Q: What does ML-r2SCAN+rVV10 with HSE06 band edges give for the trigonal BaZnO$_2$(10-10)/trigonal Pr$_2$O$_2$S(0001) interface (remark: 4f levels left out)?
A: The valence band offset (BaZnO$_2$ relative to Pr$_2$O$_2$S) is -0.55 eV.

Task: estimate the ML-r2SCAN result for ordered Al$_{0.5}$In$_{0.5}$C (space group P3m1).
Answer: formation energy 0.15 eV atom⁻¹

Task: estimate the ML-r2SCAN+rVV10 with HSE06 band edges result for Ag(001)/CuAlO$_2$(01−12).
Answer: electron barrier height 1.45 eV

Task: estimate the ML-r2SCAN+rVV10 result for BaIr$_2$K$_3$O$_{12}$Si$_2$(001) (space group P-4m2).
Answer: specific surface energy 0.72 J/m²